# ML estimates for known or invented materials (not simulated directly)

## CrSnPPtS$_{6}$ (Ama2, no. 40)
ML-HSE results
optical reflectivity at photon energies below E$_{g}$: 0.210

## VLiO$_{3}$ (C2/c, no. 15)
ML-r²SCAN results
optical reflectivity at photon energies below E$_{g}$: 0.093

## NiS$_{3}$O$_{9}$ (Cc, no. 9)
ML-r2SCAN+U and HSE06 results
optical reflectivity at photon energies below E$_{g}$: 0.0528

## Ca2Ru7O18 (P-1)
ML-HSE results
optical reflectivity at photon energies below E$_{g}$: 0.263

## Cr$_{2}$BaSbTe$_{5}$ (P2$_{1}$/m, no. 11)
ML-r2SCAN and r2SCAN+rVV10 results
optical reflectivity at photon energies below E$_{g}$: 0.352

## Hg$_{7}$K$_{7}$SbAs$_{10}$ (Cm, no. 8)
ML-HSE results
optical reflectivity at photon energies below E$_{g}$: 0.263

## Cu$_{3}$FeTi$_{4}$MgNd$_{3}$O$_{18}$ (C2, no. 5)
ML-HSE results
optical reflectivity at photon energies below E$_{g}$: 0.141

## ordered Ba$_{0.5}$Sr$_{0.5}$CdF$_{4}$ (I$\bar{4}$, no. 82)
ML-HSE results
optical reflectivity at photon energies below E$_{g}$: 0.0417

## Zr$_{2}$Cs$_{5}$F$_{13}$ (P$\bar{3}$1m, no. 162)
ML-r²SCAN results
optical reflectivity at photon energies below E$_{g}$: 0.0368

## GaLi$_{3}$SiO$_{5}$ (Pna2$_{1}$, no. 33)
ML-r²SCAN results
optical reflectivity at photon energies below E$_{g}$: 0.0617

## MgGaTlTe2Se2 (P1)
ML-HSE results
optical reflectivity at photon energies below E$_{g}$: 0.214

## Mn$_{2}$SmO$_{5}$ mullite
ML-r2SCAN+U and HSE06 results
optical reflectivity at photon energies below E$_{g}$: 0.153

## Lu$_{2}$SiO$_{5}$ (Pnma, no. 62)
ML-r²SCAN results
optical reflectivity at photon energies below E$_{g}$: 0.093

## SnTiBa$_{2}$As$_{16}$O$_{47}$ (C2/m, no. 12)
ML-HSE results
optical reflectivity at photon energies below E$_{g}$: 0.081

## TmNaSiS$_{4}$ (P2$_{1}$2$_{1}$2$_{1}$, no. 19)
ML-HSE results
optical reflectivity at photon energies below E$_{g}$: 0.128

## Cu$_{2}$BaSiS$_{4}$ (I222, no. 23)
ML-r²SCAN results
optical reflectivity at photon energies below E$_{g}$: 0.165